Machine-learning estimates, not calculations

Compound & Method & Remark & Work of separation [J m-2] \\
\hline
Pmn21 Cu3AsS4(010) on P21/m V2O5(001) & ML-estimated r2SCAN+rVV10 & - & 0.57 \\
bcc Na(111)/α-Ti2Se(010) interface & ML-estimated r2SCAN+rVV10 & - & 1 \\
P6/mmm YbSi2(11-20) on Pm-3m Mg3NF3(100) & ML-estimated r2SCAN+rVV10 & this method failed a lab check: work of separation & 0.78 \\
tetragonal Hf3Ge2(111)/orthorhombic Co2Si(001) interface & ML-estimated r2SCAN+rVV10 & - & 4.09 \\
Sr-terminated SrSnO3(010) with a Ca(111) overlayer & ML-estimated r2SCAN+rVV10 & this method failed a lab check: a work of adhesion's change between two substrates & 1.22 \\
P-6m2 MoP(10-10) on R3c BiFeO3(11-20) & ML-estimated r2SCAN+rVV10 & this method failed a lab check: work of separation & 1.47 \\
orthorhombic MgB4(100)/orthorhombic Li2PdO2(001) interface & ML-estimated r2SCAN+rVV10 & - & 1.32 \\
rutile IrO2(100)/orthorhombic SrSn(010) interface & ML-estimated r2SCAN+rVV10 & - & 1.98 \\
tetragonal Hf2Si(211)/hexagonal Mo2GaC(10-12) interface & ML-estimated r2SCAN+rVV10 & - & 3.58 \\
monoclinic Pd5B2(100)/rhombohedral MgPdF6(0001) interface & ML-estimated r2SCAN+rVV10 & this method failed a lab check: work of separation & 2.2 \\
fcc Pd(110)/bcc Ta(100) interface & ML-estimated r2SCAN+rVV10 & - & 5.23 \\
tetragonal MoO2(100)/orthorhombic NiGe(001) interface & ML-estimated r2SCAN+rVV10 & - & 1.04 \\
cubic TiW(111) [bcc (111)]/trigonal Ni2In3(0001) interface & ML-estimated r2SCAN+rVV10 & - & 4 \\
δ-Ni2Si(001)/tetragonal SrCu2O2(100) interface & ML-estimated r2SCAN+rVV10 & this method failed a lab check: work of separation & 1.85 \\
chalcopyrite CuAlTe2(001)/cubic RbMnF3(100) interface & ML-estimated r2SCAN+rVV10 & - & 0.46 \\
B2 VTc(111)/orthorhombic V2B3(111) interface & ML-estimated r2SCAN+rVV10 & - & 4.35 \\